Machine-learning estimates, not calculations

When a molybdenum–zinc defect pair (MoGa–ZnGa) in beta-Ga2O3 (#12) is calculated with ML-predicted HSE06 hybrid DFT, the Eb (positive = bound) for neutral defects is 2.68 eV. When a barium–manganese defect pair (BaHf–MnHf) in monoclinic HfO2 (#14) is calculated with ML-estimated HSE06 hybrid DFT (remark: shallow levels aren't counted), the (+2/+1) CTL below the CBM is 5.32 eV. When a strontium–chlorine defect pair (Sr(Zn)–Cl(i)) in zinc-blende ZnS (#216) is calculated with estimated HSE06 hybrid DFT (remark: shallow levels aren't counted), the (+1/0) CTL above the VBM is 1.07 eV. We ran surrogate HSE06 hybrid DFT on a gallium–sulfur defect pair (GaO–SO) in baddeleyite (ZrO2) and found that its Eb (positive = bound) for neutral defects is 1.02 eV. When an indium–fluorine defect pair (In(Si)–F(i)) in 4H-SiC is calculated with ML-HSE06 hybrid DFT, the Eb (positive = bound) for p-type limit, EF = Ev is 0.44 eV. We ran ML-estimated HSE06 hybrid DFT on a lithium–yttrium defect pair (LiAl–YAl) in alpha-Al2O3 (remark: shallow levels aren't counted) and found that its (+1/0) CTL above the VBM is 0.83 eV. When Pd on Si's site next to interstitial C in diamond cubic Si (Fd-3m) is calculated with ML-HSE06 hybrid DFT, the Eb (positive = bound) for n-type limit, EF = Ec is 1.58 eV. We ran ML-predicted HSE06 hybrid DFT on a sulfur–selenium defect pair (SC–SeC) in cubic diamond (C) and found that its Eb (positive = bound) for S(C) (q = +1) + Se(C) (q = +1) -> (S(C)–Se(C)) (q = +2) is 0.38 eV. We ran ML-HSE06 hybrid DFT on a barium–palladium defect pair (BaGe–PdGe) in zinc-blende SiGe (modeled as an ordered alloy) (remark: shallow levels aren't counted) and found that its (+2/+1) CTL above the VBM is 0.03 eV. We ran ML-HSE06 hybrid DFT on Cu on Zn's site next to Lu on Zn's site in zinc-blende ZnSe (F-43m) and found that its Eb (positive = bound) for Cu(Zn) (q = 0) + Lu(Zn) (q = +1) -> (Cu(Zn)–Lu(Zn)) (q = +1) is 0.15 eV. We ran estimated HSE06 hybrid DFT on a strontium–carbon defect pair (Sr(In)–C(i)) in bixbyite In2O3 (remark: shallow levels aren't counted) and found that its (+3/+1) CTL above the VBM is 2.26 eV. We ran ML-r2SCAN meta-GGA on sulfur hopping between interstitial positions in zircon-type HfSiO4 (q = 0) and found that its migration barrier is 0.59 eV.